# Output of a DFT surrogate for real and hypothetical materials (not first-principles results)

ML-r2SCAN+rVV10 with HSE06 band edges gives Fm-3m Al(110) on P-43m Cu3VSe4(110) (remark: this method failed a lab check) a Schottky barrier to the conduction band of 0.66 eV.

ML-r2SCAN+rVV10 with HSE06 band edges predicts that CuAl(11$\bar{2}$) on an Y$_{2}$GeO$_{5}$(10$\bar{1}$) substrate (remark: this method failed a lab check) has a Schottky barrier to the conduction band of 1.32 eV.

ML-r2SCAN+rVV10 with HSE06 band edges gives LaPd$_{3}$(110) on a LaSF(001) substrate (remark: this method failed a lab check) a Schottky barrier to the conduction band of -0.06 eV.

ML-r2SCAN+rVV10 with HSE06 band edges gives YB$_{2}$(11$\bar{2}$0) on a Ca$_{3}$SnO(110) substrate (remark: this method failed a lab check) a Schottky barrier to the conduction band of 0.50 eV.

ML-r2SCAN+rVV10 with HSE06 band edges predicts that δ-NbN(100) on a SiS$_{2}$(010) substrate (remark: this method failed a lab check) has a Schottky barrier to the conduction band of 0.58 eV.

ML-r2SCAN+rVV10 with HSE06 band edges gives P4/mmm TiAl(101) on R-3m RbTmO2(0001) (remark: this method failed a lab check; 4f levels left out) a Schottky barrier to the conduction band of 4.39 eV.

ML-r2SCAN+rVV10 with HSE06 band edges gives MnAs(10$\bar{1}$0) on a CaMg$_{2}$Sb$_{2}$(0001) substrate, lattice match 2 (remark: this method failed a lab check) a Schottky barrier to the conduction band of 1.04 eV.

ML-r2SCAN+rVV10 with HSE06 band edges gives TiAl$_{3}$(112) on a HfO$_{2}$(010) (Pbca) substrate (remark: this method failed a lab check) a Schottky barrier to the conduction band of 1.34 eV.

ML-r2SCAN+rVV10 with HSE06 band edges predicts that Al(111) on a BaHBr(001) substrate (remark: this method failed a lab check) has a Schottky barrier to the conduction band of 1.80 eV.

ML-r2SCAN+rVV10 with HSE06 band edges predicts that Cmcm NiB(010) on R-3c AlF3(10-14) (remark: this method failed a lab check) has a Schottky barrier to the conduction band of 3.33 eV.

ML-r2SCAN+rVV10 with HSE06 band edges gives NbRu(110) on an In$_{6}$WO$_{12}$(0001) substrate (remark: this method failed a lab check) a Schottky barrier to the conduction band of 0.00 eV.

ML-r2SCAN+rVV10 with HSE06 band edges gives ZrSi(010) on a NaScO$_{2}$(10$\bar{1}$4) substrate (remark: this method failed a lab check) a Schottky barrier to the conduction band of 2.28 eV.

ML-r2SCAN+rVV10 with HSE06 band edges predicts that ThN(100) on a BAs(111)A substrate, lattice match 3 (remark: this method failed a lab check) has a Schottky barrier to the conduction band of 1.41 eV.

ML-r2SCAN+rVV10 with HSE06 band edges gives TiW(110) [bcc (110)] on a Cu$_{2}$HgSiSe$_{4}$(010) substrate (remark: this method failed a lab check) a Schottky barrier to the conduction band of 0.26 eV.

ML-r2SCAN+rVV10 with HSE06 band edges predicts that Pnma NiSi(001) on Pnma YAlO3(001) (remark: this method failed a lab check) has a Schottky barrier to the conduction band of 3.11 eV.

ML-r2SCAN+rVV10 with HSE06 band edges gives In(110) on a CaAl$_{4}$O$_{7}$(11$\bar{1}$) substrate (remark: this method failed a lab check) a Schottky barrier to the conduction band of 2.26 eV.

ML-r2SCAN+rVV10 with HSE06 band edges predicts that PdSb$_{2}$(110) on a GeSb$_{2}$Te$_{4}$(0001) substrate (remark: this method failed a lab check) has a Schottky barrier to the conduction band of 0.05 eV.

ML-r2SCAN+rVV10 with HSE06 band edges predicts that Nb$_{2}$AlC(0001) on a BaGeF$_{6}$(11$\bar{2}$0) substrate (remark: this method failed a lab check) has a Schottky barrier to the conduction band of 1.41 eV.

ML-r2SCAN+rVV10 with HSE06 band edges gives YGa$_{2}$(10$\bar{1}$1) on a NaCl(100) substrate (remark: this method failed a lab check) a Schottky barrier to the conduction band of 1.97 eV.

ML-r2SCAN+rVV10 with HSE06 band edges gives IrO$_{2}$(110) on an YCuO$_{2}$(10$\bar{1}$0) substrate (remark: this method failed a lab check) a Schottky barrier to the conduction band of 2.90 eV.

ML-r2SCAN+rVV10 with HSE06 band edges gives ScPt(110) on a SrCuAs(11$\bar{2}$0) substrate, lattice match 3 (remark: this method failed a lab check) a Schottky barrier to the conduction band of 0.41 eV.

ML-r2SCAN+rVV10 with HSE06 band edges predicts that TbTe(100) on an InP(100) substrate (remark: this method failed a lab check; 4f levels left out) has a Schottky barrier to the conduction band of 0.09 eV.

ML-r2SCAN+rVV10 with HSE06 band edges predicts that Fm-3m Cu(110) on Pnma GdGaO3(001) (remark: this method failed a lab check; 4f levels left out) has a Schottky barrier to the conduction band of 2.62 eV.

ML-r2SCAN+rVV10 with HSE06 band edges predicts that Pm-3m Fe4N(100) on Imma Zn2SnO4(001) [spinel (100)] (remark: this method failed a lab check) has a Schottky barrier to the conduction band of 0.06 eV.

ML-r2SCAN+rVV10 with HSE06 band edges predicts that PtGe$_{2}$(010) on a CaMg$_{2}$As$_{2}$(0001) substrate (remark: this method failed a lab check) has a Schottky barrier to the conduction band of 0.99 eV.

ML-r2SCAN+rVV10 with HSE06 band edges gives Ca(100) on a FeS$_{2}$(100) substrate (remark: this method failed a lab check) a Schottky barrier to the conduction band of 0.43 eV.

ML-r2SCAN+rVV10 with HSE06 band edges gives WC(10$\bar{1}$0) on a c-BN(110) substrate (remark: this method failed a lab check) a Schottky barrier to the conduction band of 3.16 eV.

ML-r2SCAN+rVV10 with HSE06 band edges gives ScAl$_{3}$(110) on a NaYS$_{2}$(0001) substrate, lattice match 4 (remark: this method failed a lab check) a Schottky barrier to the conduction band of 0.38 eV.

ML-r2SCAN+rVV10 with HSE06 band edges predicts that MoN(10$\bar{1}$0) on an AlP(110) substrate (remark: this method failed a lab check) has a Schottky barrier to the conduction band of 0.59 eV.

ML-r2SCAN+rVV10 with HSE06 band edges predicts that CrO$_{2}$(110) on a Si$_{2}$N$_{2}$O(110) substrate (remark: this method failed a lab check) has a Schottky barrier to the conduction band of 5.21 eV.

ML-r2SCAN+rVV10 with HSE06 band edges predicts that Al(110) on an Y$_{3}$TaO$_{7}$(100) substrate (remark: this method failed a lab check) has a Schottky barrier to the conduction band of 0.86 eV.

ML-r2SCAN+rVV10 with HSE06 band edges predicts that NiGe(101) on an AlNbO$_{4}$(20$\bar{1}$) substrate, lattice match 3 (remark: this method failed a lab check) has a Schottky barrier to the conduction band of 2.11 eV.